Approximate values: calculated results with some random noise added.

For P_Sb at the InAs/GaSb(001) interface (incorporated dose: 1.33x10^14 at/cm2), the E_rel (Sb site, GaSb interior, main interface site = 0) at the approximate HSE06 level of theory is about 0.1 eV.
Entry for C incorporated on the O sublattice complexed with La incorporated on the Hf sublattice in ordered Hf0.5Zr0.5O2 (Pc, alloy with ordered site occupancy): approximate r²SCAN lowest calculated energy vs. the NN pair (charge -3, separation 4.24 Å) = about -0.3 eV.
For Mo Σ11(332) GB + S (interstitial, site 2), the average segregation energy per defect at the approximate r2SCAN (Ansatz, on a learned potential's structure, grain ang: 16, mesh ang: 45, relaxed ang: 11) level of theory is about -2.73 eV.
The approximate r²SCAN data give the Gibbs energy of GB segregation for Cu with Mg in solid solution (400 K) as about -0.54 eV.
Density functional theory with approximate r²SCAN puts the migration barrier in all three dimensions for migration of the He interstitial in C54 TiSi2 at 0.30 eV.
Result for Se incorporated on the S sublattice complexed with Ta incorporated on the Mo sublattice in 2H-MoS2 (P63/mmc), approximate HSE06 level, binding energy (> 0 is attractive) for Fermi energy at the valence band edge: about -0.04 eV.
The value we adopt for the approximate r2SCAN+rVV10 with HSE06 band edges p-SBH of a vanadium disulfide contact to single-layer palladium diselenide (remark: this method failed a lab check: a barrier's change between two contacts, against spectra) is about 0.89 eV.
Evaluating the change in electron Schottky barrier height for the indium dopant replacing silicon at site 4 of atomic plane 4 (coordinated by 4 Si) at the interface between silicon and amorphous Ti0.50Si0.50, sample 2 with approximate HSE06 + SOC gives 0.7 eV.
Based on approximate r²SCAN, the lowest calculated energy vs. the NN pair (charge -2, separation 4.5 Å) for Mg incorporated on the Ga sublattice complexed with Zn incorporated on the Ga sublattice in GaN is estimated at -0.18 eV.
For the binding energy (> 0 is attractive) for Fermi energy at the conduction band edge of O incorporated on the S sublattice complexed with O incorporated on the S sublattice in tungstenite (WS2) (P63/mmc), approximate HSE06 yields about 0.5 eV.
The approximate r²SCAN result for the transition level ε(-3/-4) measured from the VBM of Ca incorporated on the Al sublattice complexed with an Al monovacancy in alpha-Al2O3 (remark: Ca_Al–v_Al(-4) may not be converged; Ca_Al–v_Al can rearrange into a lower defect) is about 1.4 eV.
For migration of the Cl interstitial in tetragonal ZrO2 (-1 charge state) (remark: The r2SCAN search in the smaller supercell gave a path whose top lies 0.7 eV above this path's highest saddle in that same cell; With this defect the whole of the smaller supercell can distort from the tetragonal structure, and fall in r2SCAN by 1.8 eV; The lowest form's or the saddle's largest moves, in the smaller cell and then in HSE06, add up to over 0.8 Å, so HSE06's value is less sure), the upper bound for the barrier height of long-range 3-D migration at the approximate r²SCAN level of theory is about 1.47 eV.
Next is GaGeTe on In2Se3-oct (remark: unreliable, as it has next to no gap), where approximate r2SCAN+rVV10 with HSE06 band edges puts the conduction band offset of GaGeTe with respect to In2Se3-oct at about 1.02 eV.
Within approximate r²SCAN, the energy of the highest-lying transition state in which the impurity atom moves for V_Ir-mediated Al_Ir diffusion in Ir comes to 0.35 eV.
Entry for Li_i at the Si0.5Ge0.5/Ge(001) heterointerface (incorporated dose: 1.55x10^14 at/cm2) (remark: the alloy is an ordered stand-in): approximate r²SCAN energy of segregation to the interface from within Si0.5Ge0.5 = 0.06 eV.
For Hf incorporated on the Al sublattice complexed with Sr incorporated on the La sublattice in rhombohedral LaAlO3 (R-3c), the binding energy (> 0 is attractive) for neutral defects expected from approximate HSE06 is about 5.6 eV.
